Calculated results with some random noise added

compound, system, method, remark, result
monoclinic ZrO2, pair made of substitutional fluorine on the oxygen site and substitutional hafnium on the zirconium site, approximate HSE, -, (+/0) level relative to the valence band maximum 5.98 eV
tetragonal GeO2, pair made of substitutional silicon on the germanium site and the germanium vacancy, approximate HSE, Si_Ge–v_Ge(-4) may not be converged; Si_Ge–v_Ge can rearrange into a lower defect, (3−/4−) level relative to the valence band maximum 1.69 eV